# Values estimated by a neural network for real and hypothetical materials (not simulated directly)

Ga2HfTi3N6 [C2/m] / ML-DFT (r2SCAN) / ω_p: 3.37 eV